{"compound": "BaAuIn₅", "space_group": "P4/mmm, #123", "method": "ML-r2SCAN meta-GGA", "optical dielectric constant (imaginary part, 633 nm)": 19.4}
{"compound": "Zr₂Ta₆CoSnC₃", "space_group": "P4/mmm, #123", "method": "ML-r2SCAN meta-GGA", "optical dielectric constant (imaginary part, 633 nm)": 21.6}